# Approximate values from a learned model (not first-principles results)

With ML-r2SCAN, we obtain for Na<sub>7</sub>NbO<sub>6</sub> [P2<sub>1</sub>3] a hole effective mass m<sub>p</sub>* of 26.8 mₑ. With ML-r2SCAN, we obtain for a (1 0 1)-oriented GdMo<sub>2</sub>As<sub>10</sub> surface [Immm] a surface energy σ of 0.78 J m⁻². With ML-r2SCAN+rVV10 with HSE06 band edges, we obtain for the LaBi(100)/SnO<sub>2</sub>(110) interface, fit 2 (remark: this method failed a lab check) an n-type Schottky barrier height of -0.42 eV. Calculations on MnRhNpCl<sub>6</sub> [P-31c] with ML-r2SCAN yield a hole effective mass m<sub>p</sub>* of 9.5 mₑ. With ML-r2SCAN, we obtain for amorphous Sb36Al35Sn29 oxide (remark: a learned potential made the glass) a static dielectric constant of 12.5. With ML-r2SCAN with HSE06's shift, we obtain for a-Ti<sub>0.46</sub>La<sub>0.35</sub>Sc<sub>0.19</sub>O<sub>x</sub>N<sub>y</sub> (N/(N+O) = 0.45) (remark: a learned potential made the glass; this method failed a lab check) an estimated Tauc-plot optical bandgap of 3.20 eV. Calculations on La<sub>4</sub>Sn<sub>2</sub>O<sub>7</sub> [Amm2] with ML-r2SCAN (remark: without LO-TO splitting) yield a highest phonon wavenumber at q = 0 (without LO–TO splitting) of 570 cm^-1. Calculations on a-Ta<sub>0.44</sub>Y<sub>0.31</sub>Ge<sub>0.25</sub>O<sub>x</sub>N<sub>y</sub> (N/(N+O) = 0.4) with ML-r2SCAN (remark: a learned potential made the glass) yield an estimated band gap including tail states of 2.77 eV. Calculations on the a-HfSiO<sub>4</sub>/TiTl interface with ML-r2SCAN (remark: a learned potential made the glass; this method failed a lab check) yield a Φ<sub>m</sub>,eff of 4.08 eV. Calculations on PrPS<sub>4</sub> [I4<sub>1</sub>/acd] with ML-HSE06+D3 (remark: 4f levels left out) yield an estimated electronic band gap of 3.39 eV. With ML-HSE06, we obtain for CaThI<sub>6</sub> [P-31c] an estimated electronic band gap of 3.80 eV. With ML-r2SCAN, we obtain for LaNiZn<sub>4</sub> [P-6m2] a shear modulus of 41.4 GPa.